Estimates, from a fitted model

Columns: ML-estimated temperature of fusion [kelvins]; ML-estimated enthalpy of formation [eV per atom]; ML-estimated average volume per atom [Å³ per atom]
ZrIn3 is 1500, -0.36, 22.1
Cd2Ge is 710, 0.01, 22.7
Tl4F (Aea2) is 560, -0.58, 25.9
Cd0.4Zn0.5S0.5Se0.6 is 1400, -0.78, 23.6
GaBiBr6 is 540, -0.86, 33.5
CeSb3 is 1500, -0.75, 28.0
Cs2Sb5 is 790, -0.34, 44.2
Mo3Co is 2000, 0.00, 14.42